Surrogate-model predictions

{"compound": "zinc-blende GaAs", "system": "complex of a F atom occupying an As site and Mo replacing a Ga atom", "method": "ML-predicted HSE06", "binding energy for F_As(0) + Mo_Ga(-1) → F_As–Mo_Ga(-1) [eV]": 1.24}
{"compound": "w-AlN", "system": "substitutional Se on the N site adjacent to Ga occupying one Al site", "method": "ML-estimated HSE06", "binding energy (attraction positive) for Ga_Al(0) + Se_N(+1) → Ga_Al–Se_N(+1) [eV]": 0.13}
{"compound": "rhombohedral LaAlO3", "system": "Nb_Al substitution next to a titanium atom occupying an aluminum site", "method": "ML-estimated HSE06", "pair binding energy at total charge 0 [eV]": 0.25}
{"compound": "wurtzite GaN", "system": "nearest-neighbour pair of the Li_Ga substitutional defect and an extra Cr atom between lattice sites", "method": "ML-HSE06", "complex binding energy for total charge +1 [eV]": 3.63}